At the ML-r2SCAN+rVV10 shifted to the HSE06 gap level, ScAgSn2Te4 in P2/m shows a threshold energy for direct absorption of 10 per micrometer of 1.34 eV.
At the ML-r2SCAN shifted to the HSE06 gap level, Ag2BeGeSe4 in I-4 shows a threshold energy for direct absorption of 10 per micrometer of 2.59 eV.
According to ML-r2SCAN+rVV10 shifted to the HSE06 gap, Cs2Li2Si7H18S7 in P2_1 has a threshold energy for direct absorption of 10 per micrometer of 5.76 eV.
At the ML-r2SCAN+rVV10 shifted to the HSE06 gap level, MgSnSbAs in R3m shows a threshold energy for direct absorption of 10 per micrometer of 1.70 eV.
At the ML-r2SCAN+U shifted to the HSE06 gap level, Ba3Ni2O5 in Immm shows a threshold energy for direct absorption of 10 per micrometer of 3.01 eV.
According to ML-r2SCAN shifted to the HSE06 gap, magnesium diselenite in Pbca has a threshold energy for direct absorption of 10 per micrometer of 5.23 eV.
At the ML-r2SCAN shifted to the HSE06 gap+SOC level, LaBiF6 in Amm2 shows a threshold energy for direct absorption of 10 per micrometer of 5.96 eV.
According to ML-r2SCAN+rVV10 shifted to the HSE06 gap, Ba2PdH4 in P2_1/c has a threshold energy for direct absorption of 10 per micrometer of 2.54 eV.
According to ML-r2SCAN+rVV10 shifted to the HSE06 gap, Sr3Ca2Sn3Br3O10 in P1 has a threshold energy for direct absorption of 10 per micrometer of 2.67 eV.
According to ML-r2SCAN shifted to the HSE06 gap, Ca3Ge2P4 in P2_1/c has a threshold energy for direct absorption of 10 per micrometer of 2.36 eV.
According to ML-r2SCAN+rVV10 shifted to the HSE06 gap, Rb2SrSmCdI3Cl6 in Fm-3m has a threshold energy for direct absorption of 10 per micrometer of 4.98 eV.
At the ML-r2SCAN shifted to the HSE06 gap level, MgBi6O4(AsO4)4 in P-1 shows a threshold energy for direct absorption of 10 per micrometer of 5.18 eV.
According to ML-r2SCAN+rVV10 shifted to the HSE06 gap, SrCdZn3Se5 in P213 has a threshold energy for direct absorption of 10 per micrometer of 3.43 eV.
At the ML-r2SCAN+rVV10 shifted to the HSE06 gap level, La3Cr2Te6S21 in Fm-3m shows a threshold energy for direct absorption of 10 per micrometer of 1.84 eV.
At the ML-r2SCAN shifted to the HSE06 gap level, PbCo3TeO7 in Pnma shows a threshold energy for direct absorption of 10 per micrometer of 4.18 eV.
According to ML-r2SCAN shifted to the HSE06 gap+SOC, PmTaBr8 in P2/c has a threshold energy for direct absorption of 10 per micrometer of 2.93 eV.
At the ML-r2SCAN shifted to the HSE06 gap level, CaNd2SiO6 in P2/c shows a threshold energy for direct absorption of 10 per micrometer of 6.69 eV.
At the ML-r2SCAN shifted to the HSE06 gap level, Rb3(B12H12)Cl in R-3m shows a threshold energy for direct absorption of 10 per micrometer of 7.26 eV.
According to ML-r2SCAN shifted to the HSE06 gap, beryllium diphosphide in Pna2_1 has a threshold energy for direct absorption of 10 per micrometer of 3.25 eV.
According to ML-r2SCAN shifted to the HSE06 gap, CuMg2Br6 in P4_2/mnm has a threshold energy for direct absorption of 10 per micrometer of 2.21 eV.
According to ML-r2SCAN+rVV10 shifted to the HSE06 gap, Nd2Zr3O8Br2 in Pbcn has a threshold energy for direct absorption of 10 per micrometer of 5.79 eV.
At the ML-r2SCAN+rVV10 shifted to the HSE06 gap level, SrCaS2 in R-3m shows a threshold energy for direct absorption of 10 per micrometer of 4.21 eV.
According to ML-r2SCAN+rVV10 shifted to the HSE06 gap, Rb4ZnSb2 in R-3m has a threshold energy for direct absorption of 10 per micrometer of 2.41 eV.
At the ML-r2SCAN+U+rVV10 shifted to the HSE06 gap level, Rb2WBr4F2 in C2/m shows a threshold energy for direct absorption of 10 per micrometer of 3.50 eV.